Rough figures, taken from calculations and perturbed at random.

Approximate r2SCAN+rVV10 work of interfacial separation for I-42d CuBSe2(101) on a Pbcm TlF(100) substrate: about 0.42 J/m2.
When I-4 Ni3P(110) on a P63/mmc Tc(10-11) substrate is treated with approximate r2SCAN+rVV10, the work of interfacial separation is about 3.98 J/m2.
Density functional theory with approximate r2SCAN+rVV10 puts the work of interfacial separation for I4/mcm Ni2B(110) on a Pm-3m LaPd3(100) substrate at about 3.88 J/m2.
Modelling Ia-3 Dy2O3(110) on a F-43m GaN(110) substrate with approximate r2SCAN+rVV10, one finds that the work of interfacial separation is 1.54 J/m2.
Turning to Pm-3m HoMg(100) on Im-3m Ir3Ge7(100), the approximate r2SCAN+rVV10 work of interfacial separation amounts to 3.08 J/m2.
Within the approximate r2SCAN+rVV10 approximation, the work of separation (WoS) for the WB(112)–Ag(001) interface takes the value about 2.32 J/m2.
The approximate r2SCAN+rVV10 data give the work of interfacial separation for Pnma Ir2Si(010) on R32 Ni3Se2(01-12) as about 2.52 J/m2.
